# Learned estimates of DFT results for possibly hypothetical materials

At the ML-r2SCAN+rVV10 level, Pmc21 AlInN2(110) [wurtzite (10-10)] on P63/mmc AgAlO2(10-10) (remark: this method failed a lab check) shows a work of separation of 1.3 J/m².
According to ML-r2SCAN+rVV10, a Mg2NF (001)/cubic GaN (110) stack (remark: this method failed a lab check) has a work of separation of 1.7 J/m².
At the ML-r2SCAN+rVV10 level, I-42d ZnSiAs2(101) on P4mm BaTiO3(100) (remark: this method failed a lab check) shows a work of separation of 0.6 J/m².
According to ML-r2SCAN+rVV10, a PtSn (10-10)/Si (100) stack (remark: this method failed a lab check) has a work of separation of 2.1 J/m².
According to ML-r2SCAN+rVV10, a Sn (100)/LaMg3 (111) stack (remark: this method failed a lab check) has a work of separation of 1.9 J/m².
According to ML-r2SCAN+rVV10, a Co2Al9 (101)/Ba3As14 (010) stack (remark: this method failed a lab check) has a work of separation of 1.5 J/m².
At the ML-r2SCAN+rVV10 level, an In (101)/CsO (011) stack (remark: this method failed a lab check) shows a work of separation of 0.3 J/m².
At the ML-r2SCAN+rVV10 level, a ScSe (100)/WN (0001) stack (remark: this method failed a lab check) shows a work of separation of 3.4 J/m².
At the ML-r2SCAN+rVV10 level, a Ca3V2O8 (11-2)/ZrGeO4 (001) stack (remark: this method failed a lab check) shows a work of separation of 1.3 J/m².
According to ML-r2SCAN+rVV10, a Ta2C (10-10)/TiS3 (001) stack (remark: this method failed a lab check) has a work of separation of 3.8 J/m².
At the ML-r2SCAN+rVV10 level, a NdOCl (001)/GaAs (100) stack (remark: this method failed a lab check) shows a work of separation of 0.5 J/m².
According to ML-r2SCAN+rVV10, a TeO2 (100)/TeO2 (110) stack (remark: this method failed a lab check) has a work of separation of 0.6 J/m².